Learned estimates of DFT results for known or invented materials (not simulated directly).

NaCsO in P4/nmm by ML-r2SCAN+rVV10 shifted to the HSE06 gap -> c-axis refractive index at 589 nm 1.92
CuFrK2Cl4 in Imma by ML-r2SCAN+rVV10 shifted to the HSE06 gap -> c-axis refractive index at 589 nm 1.65